| formula | theory | remark | φ_Bn [eV] |
|---|---|---|---|
| ZrN on Si(111) | ML-r2SCAN with HSE06 band edges | this method failed a lab check | 0.5 |